Estimates for ideal, clean interfaces

Q: What does ML-r2SCAN+rVV10 give for Y3Ge5(010) covered by Cu(100)?
A: The work of interfacial separation is 2.2 J/m2.

Q: What does ML-r2SCAN+rVV10 give for the NiAl(110)–Re-terminated ReB2(0001) (rhenium diboride structure) interface (remark: this method has passed no lab check, and failed one on pairs that react)?
A: The work of separation (WoS) is 4.49 J/m2.

Task: estimate the ML-r2SCAN+rVV10 result for Cu3NbSe4(110) covered by LaSn3(110) (remark: this method failed a lab check: work of separation).
Answer: work of interfacial separation 1.25 J/m2

Q: What does ML-r2SCAN+rVV10 give for Fm-3m Fe3Al(111) on P63/m Nb3Se4(10-10)?
A: The work of interfacial separation is 2.16 J/m2.

Q: What does ML-r2SCAN+rVV10 give for YbIn(110) covered by Sc3InN(100)?
A: The work of interfacial separation is 1.92 J/m2.

Q: What does ML-r2SCAN+rVV10 give for PtTe2(0001) covered by Mg(0001)?
A: The work of interfacial separation is 0.79 J/m2.

Task: estimate the ML-r2SCAN+rVV10 result for Pm-3m LaPd3(110) on I-42m Cu2CdGeTe4(001) (remark: this method failed a lab check: work of separation).
Answer: work of interfacial separation 1.89 J/m2

Task: estimate the ML-r2SCAN+rVV10 result for V2AlC(0001) covered by FeNi3(100).
Answer: work of interfacial separation 6.05 J/m2

Task: estimate the ML-r2SCAN+rVV10 result for Na3AgO2(011) covered by TaAs2(20-1) (remark: this method failed a lab check: work of separation).
Answer: work of interfacial separation 1.29 J/m2

Task: estimate the ML-r2SCAN+rVV10 result for LaRh2(111) covered by FePt(001).
Answer: work of interfacial separation 3.05 J/m2

Task: estimate the ML-r2SCAN+rVV10 result for P63/mmc Os(0001) on R-3 MgPSe3(0001) (remark: this method failed a lab check: work of separation).
Answer: work of interfacial separation 1.54 J/m2

Task: estimate the ML-r2SCAN+rVV10 result for hexagonal MoTe2(0001) covered by CaO2H2(0001).
Answer: work of interfacial separation 0.28 J/m2

Q: What does ML-r2SCAN+rVV10 give for Pm-3m FeRh(100) on I41/amd Sn(100)?
A: The work of interfacial separation is 2.96 J/m2.

Task: estimate the ML-r2SCAN+rVV10 result for Ta3Al2C(110) covered by MoC(10-10).
Answer: work of interfacial separation 4.41 J/m2

Q: What does ML-r2SCAN+rVV10 give for InF3(10-14) covered by CoGe(100) (remark: this method failed a lab check: work of separation)?
A: The work of interfacial separation is 1.15 J/m2.

Task: estimate the ML-r2SCAN+rVV10 result for Fe4N(111) covered by CoSi2(110).
Answer: work of interfacial separation 4.44 J/m2

Task: estimate the ML-r2SCAN+rVV10 result for BAs(110) covered by Y3Ge5(001) (remark: this method failed a lab check: work of separation).
Answer: work of interfacial separation 1.35 J/m2

Task: estimate the ML-r2SCAN+rVV10 result for Fm-3m NbN(100) on I-42d CdSnAs2(110) (remark: this method failed a lab check: work of separation).
Answer: work of interfacial separation 1.19 J/m2

Q: What does ML-r2SCAN+rVV10 give for PtSn(10-11) covered by NiSi(001)?
A: The work of interfacial separation is 2.87 J/m2.

Task: estimate the ML-r2SCAN+rVV10 result for Fm-3m MgS(100) on R-3m Ca2AsI(0001).
Answer: work of interfacial separation 0.19 J/m2

Task: estimate the ML-r2SCAN+rVV10 result for P63mc ZnO(0001)A on R-3 MgPSe3(0001).
Answer: work of interfacial separation 1.08 J/m2

Q: What does ML-r2SCAN+rVV10 give for cubic La(100) covered by MoSi2(101)?
A: The work of interfacial separation is 3.07 J/m2.

Task: estimate the ML-r2SCAN+rVV10 result for CsCl(110) covered by Zr(10-11) (remark: this method failed a lab check: work of separation).
Answer: work of interfacial separation 0.83 J/m2

Task: estimate the ML-r2SCAN+rVV10 result for Cmcm CrB(111) on P21/m ZrTe3(001).
Answer: work of interfacial separation 1.04 J/m2